schafarzikite-type ZnSb2O4
functional: ML-r²SCAN
remark: without LO-TO splitting
highest zone-center phonon frequency: 740 cm⁻¹

orthorhombic Rb2LiBaBr5 (space group Cmc2_1, no. 36)
functional: ML-r²SCAN+rVV10
remark: without LO-TO splitting
highest zone-center phonon frequency: 334 cm⁻¹

monoclinic Sr3Ni2PtC6 (space group Cm, no. 8)
functional: ML-r²SCAN
remark: without LO-TO splitting
highest zone-center phonon frequency: 1751 cm⁻¹

tetragonal RbBiS2 (space group P4/n, no. 85)
functional: ML-r²SCAN+rVV10
remark: without LO-TO splitting
highest zone-center phonon frequency: 307 cm⁻¹

rhombohedral Cd5TeS4 (space group R3m, no. 160)
functional: ML-r²SCAN+rVV10
remark: without LO-TO splitting
highest zone-center phonon frequency: 296 cm⁻¹

trigonal SrCo2(AsO4)2 (space group P-3, no. 147)
functional: ML-r²SCAN+U
remark: without LO-TO splitting
highest zone-center phonon frequency: 952 cm⁻¹

orthorhombic K2BaSrAs2 (space group Pca2_1, no. 29)
functional: ML-r²SCAN+rVV10
remark: without LO-TO splitting
highest zone-center phonon frequency: 168 cm⁻¹

NaNiVO4 (space group Pnma)
functional: ML-r²SCAN+U
remark: without LO-TO splitting
highest zone-center phonon frequency: 927 cm⁻¹

monoclinic LaHoBi2F12 (space group P2_1/c, no. 14)
functional: ML-r²SCAN0
remark: without LO-TO splitting
highest zone-center phonon frequency: 531 cm⁻¹

monoclinic Ba3ScSb3 (space group P2_1/c, no. 14)
functional: ML-r²SCAN
remark: without LO-TO splitting
highest zone-center phonon frequency: 237 cm⁻¹

monoclinic CaY6Mn5O18 (space group P2_1, no. 4)
functional: ML-r²SCAN+U
remark: without LO-TO splitting
highest zone-center phonon frequency: 646 cm⁻¹

Li-aegirine (LiFeSi2O6) (space group C2/c, no. 15)
functional: ML-r²SCAN+U
remark: without LO-TO splitting
highest zone-center phonon frequency: 1066 cm⁻¹

rhombohedral HfTi4O4·2H2O (space group R-3, no. 148)
functional: ML-r²SCAN+U+rVV10
remark: without LO-TO splitting
highest zone-center phonon frequency: 2028 cm⁻¹

Y3Sc5O12 (space group Pmmn)
functional: ML-r²SCANh
remark: without LO-TO splitting
highest zone-center phonon frequency: 720 cm⁻¹

triclinic SrHf15O31 (space group P1, no. 1)
functional: ML-PBE0
remark: without LO-TO splitting
highest zone-center phonon frequency: 803 cm⁻¹

monoclinic La3PrSe3S3 (space group P2/m, no. 10)
functional: ML-r²SCAN
remark: without LO-TO splitting
highest zone-center phonon frequency: 283 cm⁻¹

cubic Co2NiSn (space group Fm-3m, no. 225)
functional: ML-r²SCAN
remark: without LO-TO splitting
highest zone-center phonon frequency: 224 cm⁻¹

Ce3Zr5O16 (space group C222)
functional: ML-r²SCAN+rVV10
remark: without LO-TO splitting
highest zone-center phonon frequency: 713 cm⁻¹

monoclinic Ba2Ti3Nb4O18 (space group P2_1/c, no. 14)
functional: ML-r²SCAN+U
remark: without LO-TO splitting
highest zone-center phonon frequency: 925 cm⁻¹

MgAl3PTe4 (space group P1)
functional: ML-r²SCAN
remark: without LO-TO splitting
highest zone-center phonon frequency: 409 cm⁻¹

rhombohedral BaMn3Fe4O16 (space group R3m, no. 160)
functional: ML-r²SCAN
remark: without LO-TO splitting
highest zone-center phonon frequency: 797 cm⁻¹

LaTaON2 (space group P-1)
functional: ML-r²SCAN
remark: without LO-TO splitting
highest zone-center phonon frequency: 885 cm⁻¹

tetragonal Cs2SrEuSb2 (space group P-4m2, no. 115)
functional: ML-r²SCAN+rVV10
remark: without LO-TO splitting
highest zone-center phonon frequency: 145 cm⁻¹

triclinic C6H10N6O4 (space group P-1, no. 2)
functional: ML-r²SCAN+rVV10
remark: without LO-TO splitting
highest zone-center phonon frequency: 3421 cm⁻¹

monoclinic BiSi2Se6 (space group P2_1, no. 4)
functional: ML-r²SCAN+rVV10
remark: without LO-TO splitting
highest zone-center phonon frequency: 485 cm⁻¹

TlCu7Ga8O16 (space group I-43m)
functional: ML-r²SCAN
remark: without LO-TO splitting
highest zone-center phonon frequency: 791 cm⁻¹

monoclinic CaSn(PO4)2 (space group C2/c, no. 15)
functional: ML-r²SCAN
remark: without LO-TO splitting
highest zone-center phonon frequency: 1212 cm⁻¹

Ca5Hf2Ti2O13 (space group Cmc21)
functional: ML-r²SCAN
remark: without LO-TO splitting
highest zone-center phonon frequency: 817 cm⁻¹

tetragonal LaPd2Si2 (space group I4/mmm, no. 139)
functional: ML-r²SCAN
remark: without LO-TO splitting
highest zone-center phonon frequency: 358 cm⁻¹

CuFeO2 (space group P63/mmc)
functional: ML-r²SCAN+U
remark: without LO-TO splitting
highest zone-center phonon frequency: 732 cm⁻¹

monoclinic Cr2P2O7 (space group C2/c, no. 15)
functional: ML-r²SCAN+U
remark: without LO-TO splitting
highest zone-center phonon frequency: 1216 cm⁻¹

rhombohedral CuIrTe2 (space group R-3m, no. 166)
functional: ML-r²SCAN
remark: without LO-TO splitting
highest zone-center phonon frequency: 229 cm⁻¹